Machine-learned estimates follow: all values approximate what the named method would give, and none is a calculation or measurement. Some random noise has been added.

Within ML-r2SCAN, the bulk-to-interface transfer energy (dopant energy at the best interface site minus that in the semiconductor) for one Sc atom in an interstitial position at an interface site in the Pt/Si(110) stack (remark: an idealized interface) comes to -3.68 eV.
The predicted segregation energy (minimum dopant energy over interface sites minus its energy within the semiconductor) for Se occupying one Si site at the interface of SiGe(001) with an overlayer of Cr3Si (remark: an idealized interface), using ML-r2SCAN, is -1.6 eV.
ML-r2SCAN | the Ga_Si substitutional defect at the interface of Si(001) with an overlayer of amorphous Zn0.7Zr0.3O1.3 (remark: an idealized interface; a learned potential made the glass) | interfacial segregation energy (energy at the preferred interface site, taking the semiconductor interior as zero) | about 0.0 eV
Density functional theory with ML-r2SCAN puts the segregation energy per atom (most stable interface position minus a position inside the semiconductor) for the H interstitial placed at the Cd (hcp)-on-Ge(001) interface (remark: an idealized interface) at -0.9 eV.
The dopant segregation energy that ML-r2SCAN assigns to Ag at an interstitial site at the interface that Si(111) forms with Rh (fcc) (remark: an idealized interface) is -3.01 eV.
With the ML-r2SCAN functional, the dopant segregation energy (positive if the dopant prefers the semiconductor interior to every interface site) for the Zr_i defect placed at the ZrNi3-on-Ge(001) interface (remark: an idealized interface) works out to -1.77 eV.
With ML-r2SCAN, the dopant segregation energy (positive if the dopant prefers the semiconductor interior to every interface site) for one Cr atom in an interstitial position at the interface that Si(001) forms with La3In (relaxed from COD 1538828) (remark: an idealized interface) is -1.9 eV.
Note that the ML-r2SCAN segregation energy (energy change on moving the dopant from inside the semiconductor to its most stable interface site) for interstitial C at the Bi/SiGe(001) interface (remark: an idealized interface) is -0.7 eV.
When a substitutional Se atom placed at the Mg-on-SiGe(001) interface (remark: an idealized interface) is treated with ML-r2SCAN, the segregation energy (best interface site versus semiconductor bulk, negative values favour pile-up) is -4.53 eV.
If ML-r2SCAN is used for substitutional Ga on the Si site sitting between the Sn film and the Si(001) surface (remark: an idealized interface), the resulting segregation energy per atom (most stable interface position minus a position inside the semiconductor) is -0.77 eV.
For the best-site segregation energy (interface minus semiconductor interior) of NiGe (MnP type) on Si(001) with one C atom in place of a host Si atom at the interface (remark: an idealized interface), ML-r2SCAN yields -1.1 eV.
Based on ML-r2SCAN, the interfacial segregation energy for one Al atom in an interstitial position at the amorphous Zn0.7Zr0.3O1.3/Si(001) interface (remark: an idealized interface; a learned potential made the glass) is estimated at -4.91 eV.
Entry for a single Ga atom replacing Si at an interface site in the Cd/Si(111) stack (remark: an idealized interface): ML-r2SCAN interface segregation energy = -0.6 eV.
The ML-r2SCAN data give the bulk-to-interface segregation energy for As at a site normally held by Si at the interface of NbGe2 on Si(001) (remark: an idealized interface) as about -0.9 eV.
Method: ML-r2SCAN; property: segregation energy (final minus initial energy as the dopant leaves the semiconductor interior for the best interface site); structure: the LaCu2/Si(001) interface with Sb substituting for Si (remark: an idealized interface); value: -1.3 eV.
With the ML-r2SCAN functional, the dopant segregation energy (positive if the dopant prefers the semiconductor interior to every interface site) for one N atom in place of a host Si atom located at the Si(001)/TiPt3 boundary (remark: an idealized interface) works out to -1.9 eV.
The bulk-to-interface transfer energy (dopant energy at the best interface site minus that in the semiconductor) that ML-r2SCAN assigns to In substituting for Si at an interface site in the NbCr2/Si(111) stack (remark: an idealized interface) is -1.1 eV.
